Values estimated by a neural network for possibly hypothetical materials:

an ML model of a dielectric-dependent hybrid + spin-orbit coupling run on SrZrO3/Ca0.5Pb0.5Hf0.25Ge0.75O3 on Ba0.5Pb0.5SnO3(001) (remark: this method failed a lab check) finished: conduction-band offset (Ca₀.₅Pb₀.₅Hf₀.₂₅Ge₀.₇₅O₃ minus SrZrO₃) = -1.30 eV
ML-r2SCAN+rVV10 with HSE06 band edges run on P3m1 CuScS₂(112̄0)/P4̄m2 Si₃Ge(112) [diamond structure (110)] interface finished: valence-band offset (CuScS₂ minus Si₃Ge) = -0.76 eV
ML-DFT-r2SCAN run on MoMn2 in Fd-3m, neutral Mo vacancy, Mo-rich finished: defect formation energy = 2.73 eV
ML-r2SCAN+rVV10 with HSE06 band edges run on HgCd₃Te₄ in I4̄2m, indium on the cadmium site (InCd), at the defect's most favorable μ limit (remark: further charges may be stable) finished: defect formation energy E^f for a mid-gap Fermi level = -0.02 eV
ML-r2SCAN+rVV10 run on Nb(110)/BN(0001) (layered boron nitride structure) interface (remark: this method failed a lab check) finished: ideal work of separation (W_sep) = 0.65 J m⁻²
ML-DFT-HSE06 run on Y3CuGeSe7 in P63, C on Se's site (remark: further charges may be stable) finished: ε(0/−) − Ev = 0.70 eV
ML-r2SCAN with HSE06 band edges run on scheelite HfGeO₄, germanium self-interstitial (Geᵢ), at the defect's most favorable μ limit (remark: further charges may be stable) finished: defect formation energy E^f for a mid-gap Fermi level = 5.50 eV
ML-r2SCAN+rVV10 run on P4₂/mnm RuO₂(110)/Pmmn Cu₃Ge(001) (remark: this method failed a lab check) finished: separation work = 1.67 J m⁻²
ML-DFT-r2SCAN run on Hg₈Ca₇NiO₁₆ (120) in C2/m finished: ionization potential (IP) = 4.53 eV
ML-r2SCAN+rVV10 run on Th3Mg4InAs2Ir2 in P4/mmm finished: estimated band gap Eg = 0.00 eV
ML-r2SCAN+D3 run on amorphous Sb34As12Se54 (remark: a learned potential made the glass) finished: estimated bandgap without tail states = 1.44 eV
ML-DFT-r2SCAN run on Y3Ga on amorphous SiO2 (remark: a learned potential made the glass; this method failed a lab check) finished: effective work function = 3.23 eV
ML-r2SCAN+U+rVV10 run on MgGe₃Fe₄O₄(ScO₃)₄ in Pm finished: shear elastic modulus = 51 GPa
ML-DFT-r2SCAN run on Ba₃La₇AlO₁₁F₈ in R3m (remark: without LO-TO splitting) finished: highest Γ-point phonon frequency = 661 1/cm
ML-DFT-r2SCAN run on KNbWO₆ in P4̄2₁m finished: mh* = 3.3 m₀
ML-r2SCAN+U+rVV10 run on AuBr2·6H2O in C2/m finished: formation enthalpy = -0.91 eV per atom
ML-DFT-r2SCAN run on SrAu2Ga2 in P4/nmm finished: resistivity ρ at 300 K = 31.0 μΩ·cm
ML-DFT-r2SCAN run on HfNi2Si2 on GaN(10-10) finished: areal energy density of the interface = 1.24 J m⁻²
ML-r2SCAN+rVV10 run on C₁₅H₁₅ThCuN₃ in Cmc2₁ finished: formation enthalpy = -0.09 eV per atom
ML-r2SCAN+rVV10 run on TlPb₄LaSe₆ in I4₁/amd finished: incompressibility = 50.8 GPa
ML-r2SCAN+rVV10 with HSE06 band edges run on Y(0001)/1L Sb₂Te₃ (remark: this method failed a lab check) finished: n-type Schottky barrier = -0.13 eV
ML-r2SCANh run on Li₂Ge(CN₂)₃ in R3̄c finished: low-frequency dielectric constant = 12.0
ML-DFT-r2SCAN run on Ca₄Se₃SO₁₂ (101̄0) in P3̄ finished: surface energy per unit area = 0.45 J m⁻²
ML-r2SCAN+rVV10 run on Sc(0001)/1L antimonene finished: unrelaxed interfacial cleavage energy = 3.53 J m⁻²
ML-r2SCAN+rVV10 run on Pm-3m LaSn3(110) on F-43m YPtSb(110) (remark: this method failed a lab check) finished: separation work = 1.63 J m⁻²
ML-RPBE run on NaGe₂S₃ (105) in Immm finished: work function φ = 4.50 eV
ML-DFT-r2SCAN run on Sc₇Tl₃Cu₇P₁₈ (001) in P2₁ finished: surface energy per unit area = 0.56 J m⁻²
ML-r2SCAN+rVV10 run on C₉H₁₄F₅PS in P1̄ finished: effective mass of electrons = 6.3 m₀
ML-r2SCAN+rVV10 run on Cs₆PdTa₄Cl₄F₂₄ in P1̄ finished: formation enthalpy = -3.18 eV per atom
ML-r2SCAN with HSE06's shift run on Se-Sn-Te glass (21 at.% Sn and 15 at.% Te, balance Se) (remark: a learned potential made the glass; this method failed a lab check) finished: estimated Tauc bandgap Eg = 1.01 eV
ML-r2SCAN with HSE06 band edges run on Si(110)–LaC₂ interface, with S segregated at the interface (remark: this method failed a lab check) finished: n-type Schottky barrier = 0.43 eV
ML-r2SCAN+rVV10 run on (Te₀.₇₄Si₀.₂₆)O₂ glass (remark: a learned potential made the glass) finished: E-modulus = 49.2 GPa